crystal & symmetry & method & remark & result \\
\hline
Cu2NiTeO6 & I2_12_12_1, orthorhombic & ML-HSE & - & predicted band gap 3.15 eV \\
film of Nb2AlC on diamond(001) & - & ML-r²SCAN & - & interface energy per unit area 2.85 J m-2 \\
film of HfSi2 on α-Ga2O3(0001) & - & ML-r²SCAN & - & interface energy per unit area -3.15 J m-2 \\
magnesium vanadium iron oxide (Mg3V2Fe7O21) & P-1, triclinic & ML-r2SCAN+U & - & shear modulus 52 GPa \\
CdAg4Sn2HgSe8 & I4mm, tetragonal & ML-HSE & - & predicted band gap 0.37 eV \\
film of Rh on SiGe(110) & - & ML-r²SCAN & - & interface energy per unit area -3.31 J m-2 \\
BBO (BaB2O4) & P6_3/mcm, hexagonal & ML-r²SCAN & without LO-TO splitting & highest-frequency Γ mode without LO–TO splitting 1502 cm^-1 \\
glassy HfO2–Nb2O5–Y2O3 (63 mol% HfO2, 25.3 mol% Nb2O5, 11.6 mol% Y2O3) & - & ML-r²SCAN & a learned potential made the glass & static dielectric constant 20.5 \\
β-(AlxGa1−x)2O3 (x = 0.625)/β-Al0.5In0.25Ga1.25O3 heterojunction on β-Al0.5Ga1.5O3(010) & - & an ML model of a dielectric-dependent hybrid + spin-orbit coupling & this method failed a lab check & conduction band offset of the second layer with respect to the first layer -1.13 eV \\
lithium thallium lead fluoride (LiTlPbF6) & P312, trigonal & ML-r²SCAN & - & CBM effective mass 0.97 m_e \\
strontium bismuth antimonide (Sr21Bi15Sb29) & C2/m, monoclinic & ML-r2SCAN+rVV10 & - & plasma energy 1.22 eV \\
CuIn3As2S2 & P-4m2 & ML-HSE06+D3 & - & ΔH_f -0.44 eV per atom \\